Predictions of a model fitted to DFT for real and hypothetical materials (not calculations)

Within ML-DFT (r2SCAN), Y2Se2S (space group C2/m) is found to have a vibrational Helmholtz energy A_vib at 100 K of 24 meV per atom.
Within ML-DFT (r2SCAN), CaSc2Tl2Si5O17 (space group P2_1) is found to have a vibrational Helmholtz energy A_vib at 100 K of 82 meV per atom.
ZrNpV6CrO16 (space group P21/c) was studied in ML-r²SCAN+U, where its vibrational Helmholtz energy A_vib at 100 K equals 69 meV per atom.
In4Ir3Rh3 (space group P63/m) was studied in ML-DFT (r2SCAN), where its vibrational Helmholtz energy A_vib at 100 K equals 19 meV per atom.
Within ML-r²SCAN+rVV10, the silver tantalum vanadium selenide Ag6TaVSe8 (space group Cmc2_1) is found to have a vibrational Helmholtz energy A_vib at 100 K of 16 meV per atom.
Within ML-DFT (r2SCAN), Sr2Co15O32 (space group R-3) is found to have a vibrational Helmholtz energy A_vib at 100 K of 79 meV per atom.
Within ML-DFT (r2SCAN), LiAlP2S6 (space group C2/c) is found to have a vibrational Helmholtz energy A_vib at 100 K of 51 meV per atom.
Ba3TiNb2O9 (space group P-3m1) was studied in ML-r²SCAN+U, where its vibrational Helmholtz energy A_vib at 100 K equals 55 meV per atom.
Mg2GeO4 (space group Pnma) was studied in ML-DFT (r2SCAN), where its vibrational Helmholtz energy A_vib at 100 K equals 75 meV per atom.
Within ML-r²SCAN+rVV10, In8Sb7P (space group F-43m) is found to have a vibrational Helmholtz energy A_vib at 100 K of 15 meV per atom.
Within ML-r²SCAN+U, Ni2ScTaO6 (space group R3) is found to have a vibrational Helmholtz energy A_vib at 100 K of 65 meV per atom.
ZnTl2Te4 (space group I-42m) was studied in ML-r²SCAN+rVV10, where its vibrational Helmholtz energy A_vib at 100 K equals 5 meV per atom.